Rough figures, taken from calculations and perturbed at random.

The predicted conduction band offset (top layer relative to the bottom layer) for MgBr2 on HfNBr, using approximate r²SCAN+rVV10 with HSE06 band edges, is 1.4 eV.
For O migration by the vacancy mechanism in MoS2 (P63/mmc, bulk 2H, on S's site, paired with a vacancy of S, charge 0) (remark: At the highest saddle the closed shell isn't the lowest electronic state; If the spin changes on the way, to 2 unpaired electrons, the barrier in r2SCAN could be as low as 2.74 eV; If the spin changes on the way, to 2 unpaired electrons, the barrier in HSE06 could be as low as 2.54 eV), approximate HSE06 gives the max. E_TS over solute jumps as 2.65 eV.
This section concerns the Ga_Si–C_O center in α-quartz silica (P3_221, No. 154) (remark: C_O–Ga_Si(+1) has rearranged away from the named sites; C_O–Ga_Si can rearrange into a lower defect), whose metastable (+/2+) double donor level above the valence band in approximate HSE06 is about 0.99 eV.
With exchange and correlation described by approximate r²SCAN+rVV10, the work of separation for P6/mmm ThNi2(10-11) on C2/m As2Te3(100) (remark: this method failed a lab check: work of separation) is about 2.3 J/m².
The approximate HSE06 number for the E(solute in Ge) − E(solute in Si0.25Ge0.75) of the Ge/Si0.25Ge0.75(001) heterojunction with an interfacial Ge or Si atom replaced by Bi (1.59 x 10^14 cm^-2) (remark: the alloy is an ordered stand-in) is about 0.1 eV.
The dopant segregation energy referenced to the bulk obtained with approximate HSE06 (Ansatz, unrelaxed, k points: 2) for Si-site P at the junction of amorphous Co0.50Si0.50 with Si (sample no. 1, layer 1, site no. 3, local environment: 4 Co, 2 Si) is about -0.5 eV.
Result for a-Ti0.50Si0.50/Si (contact sample 26, dopant: B_Si, plane 3, site 1, NN: 4 Si), approximate r²SCAN (Ansatz, on VASP's structure, k points: 4) level, change in electron Schottky barrier height: 0.35 eV.
In this work, the valence band offset (Ge relative to Si0.25Ge0.75) for the interface of Ge on Si0.25Ge0.75(001) (remark: the alloy is an ordered stand-in) at the approximate HSE06 level is 0.3 eV.
In the case of crystalline Ir3Ru on amorphous ZrO2 with 7 O/nm² between them (remark: a learned potential made the glass), the unrelaxed work of separation from approximate r2SCAN is 0.63 J/m².
Next is In0.1875Al0.8125N/GaN on GaN(10−10), where approximate HSE06 + spin-orbit coupling puts the conduction band offset (second layer relative to the first layer) at about -0.37 eV.
Checked the approximate r2SCAN minimum energy found with respect to the nearest pair for charge +2 and defect–defect distance 3.08 Å for the Zr_Al–S_N center in 2H-aluminum nitride and got about -0.6 eV.
Modelling HfSeS on Mo0.75W0.25Te2 (remark: this method failed a lab check: barrier for holes) with approximate r²SCAN+rVV10 with HSE06 band edges, one finds that the valence band offset (bottom layer relative to the top layer) is 1.72 eV.
For Mo Σ11(113) GB + 2 vacancies (open site and tight site), we find the approximate r²SCAN (Ansatz, on a learned potential's structure, mesh ang: 32) mean segregation energy ΔE_seg per point defect to be -2.88 eV.
For a Σ9(221) grain boundary in Ir with P in hole 1, the approximate r2SCAN mean segregation energy ΔE_seg per point defect is about -1.48 eV.
For Cu as an interstitial at the interface of Si on Si0.75Ge0.25(001) (1.66×10¹⁴ per cm²) (remark: the alloy is an ordered stand-in), the dopant energy at the interface relative to that in bulk Si0.75Ge0.25 expected from approximate r2SCAN is -0.1 eV.
Modelling HfSe2(0001) grown on MgAl2Se4(0001) with approximate r²SCAN+rVV10 with HSE06 band edges, one finds that the conduction band offset (film relative to the substrate) is -1.10 eV.
